* KMoF7 (R3): ML-r2SCAN+rVV10 bulk elastic modulus 19.1 GPa
* CsHoPtSe3 (Cmcm): ML-r2SCAN+rVV10 bulk elastic modulus 35.0 GPa
* La15In2Ge6Sb8 (P-3m1): ML-r2SCAN+rVV10 bulk elastic modulus 58 GPa
* RbNa3Mg3Zn4As3P3 (P1): ML-r2SCAN+rVV10 bulk elastic modulus 45.9 GPa
* AuSbS3 (Pbcm): ML-r2SCAN+rVV10 bulk elastic modulus 27.2 GPa
* K2Zr16SiO35 (R-3): ML-DFT-r2SCAN bulk elastic modulus 161 GPa
* Cs3Sn3P2 (R-3m): ML-DFT-r2SCAN bulk elastic modulus 15.1 GPa
* SrAlF5 (P2_1/c): ML-DFT-r2SCAN bulk elastic modulus 67 GPa
* CaAl6V4Fe2 (C2/m): ML-DFT-r2SCAN bulk elastic modulus 102 GPa
* Ti4GaSi (P4/mcc): ML-DFT-r2SCAN bulk elastic modulus 136 GPa
* CsNbTeSe6 (Ima2): ML-DFT-r2SCAN bulk elastic modulus 18.4 GPa
* Mg10Nb3Zn5Fe18 (P4mm): ML-DFT-r2SCAN bulk elastic modulus 86 GPa